Surrogate-model predictions

ML-HSE run on α-Al2O3, Sr substituting for Al adjacent to Ge substituting for Al (remark: shallow levels aren't counted) finished: (+1/+2) defect level below the bottom of the conduction band = 7.61 eV
ML-HSE run on monoclinic HfO2, N in an interstitial position adjacent to Lu substituting for Hf (remark: shallow levels aren't counted) finished: (0/+1) defect level below the bottom of the conduction band = 3.45 eV